Output of a DFT surrogate for real and hypothetical materials.

With ML-HSE06, we obtain for a (10-10) slab of LuCeSeO6 (space group #163) (from the bulk band edges) an ionization potential of 5.60 eV.

Calculations on NiCuPt6 (space group #123) with ML-r2SCAN yield a formation energy of -0.11 eV/atom.

With ML-r2SCAN, we obtain for the (210) surface of Sr8In2Mo4P7 (space group Cm) a surface energy of 0.71 J/m2.

Calculations on a Li-on-Mg substitution in Bi2MgSe4 (space group #166) (at the allowed chemical potentials that minimize its formation energy) with ML-r2SCAN+rVV10 with HSE06 band edges (remark: further charges may be stable) yield a formation energy with Fermi level in mid gap of -0.20 eV.